Surrogate-model predictions

At the ML-predicted r²SCAN+rVV10 level, Dy(0001) [P63/mmc] on NiAl(110) [Pm-3m] shows a work of separation of 2.9 J/m².
According to ML-predicted r²SCAN+rVV10, P63/mmc ScTe(10-10) on F-43m NiMnSb(111) has a work of separation of 1.2 J/m².
At the ML-predicted r²SCAN+rVV10 level, Pt-terminated PtCoO2(0001) (delafossite structure) covered by Ce(001) (remark: this method has passed no lab check, and failed one on pairs that react) shows a work of separation of 5.7 J/m².
At the ML-predicted r²SCAN+rVV10 level, Au(111) [Fm-3m] on Co3O4(111) [Fd-3m] (remark: this method failed a lab check: work of separation) shows a work of separation of 1.7 J/m².
According to ML-predicted r²SCAN+rVV10, La(111) [Fm-3m] on VIr3(100) [Pm-3m] has a work of separation of 4.2 J/m².
At the ML-predicted r²SCAN+rVV10 level, Ta2Se(001) [P4/nmm] on TiSi2(111) [Fddd] shows a work of separation of 0.5 J/m².
At the ML-predicted r²SCAN+rVV10 level, YCu5(10-10) [P6/mmm] on V(100) [Im-3m] shows a work of separation of 3.4 J/m².
According to ML-predicted r²SCAN+rVV10, CdSnAs2(101) [I-42d] on InGaO3(10-10) [P63/mmc] has a work of separation of 0.5 J/m².